According to ML-r²SCAN, Si and Zr on each other's sites in V2ZrSi (Fm-3m) (charge: 0) has a formation energy of a pair of neighbouring anti-site defects of 1.29 eV.
According to ML-r²SCAN, Cu₉Se₈ (#1) has a formation energy from the elements of -0.18 eV per atom.
At the ML-r²SCAN+U and HSE06 level, Rb₂ZnO₃ (#11) shows a static dielectric constant of 7.3.
According to ML-HSE06, gadolinium substituting for calcium (GdCa) in CaZnO₂ (#33) (remark: further charges may be stable; 4f levels left out) has a (+/0) charge transition level above the VBM of 3.81 eV.